Machine-learning estimates (not calculations).

Task: estimate the ML-r2SCAN+U result for Al3Ca4Co2Ga3O16 [Cc].
Answer: maximum ωLO(Γ) 847 cm^-1

Task: estimate the ML-r2SCAN meta-GGA result for Cl16Li32MnO14SbSr3 [P-1].
Answer: ⟨ħω_LO⟩ 46.7 meV

Q: What does ML-r2SCAN meta-GGA give for Al3Ba3MgY3Zn6 [P4/mmm]?
A: The cell volume per atom is 25.5 Å^3/atom.

Task: estimate the ML-r2SCAN meta-GGA result for NaO6RhSi2 [C2/c].
Answer: elastic modulus (E) 188 GPa